MnGaV2O8 [P-1] / ML-r2SCAN and PBEsol+U / electronic contribution to the dielectric constant 6.33
triclinic Ba2Sr3Ti2Ge6S21 [No. 1] / ML-r2SCAN / modulus of rigidity (G) 16.4 GPa